Approximate values from a learned model for known or invented materials (not calculations):

ML-r2SCAN+rVV10 run on Sr2Pt2Bi (space group C2/c) finished: bulk elastic modulus = 68 GPa
ML-r2SCAN+rVV10 run on (100)-oriented Ba2CaSnSe4 surface (space group P2/m), from the bulk band edges finished: ionization potential = 3.96 eV